Predictions of a model fitted to DFT for materials that may not exist.

[ML-r2SCAN+rVV10] TiIr2Al3 [Pmc21]: elastic shear modulus = 73 GPa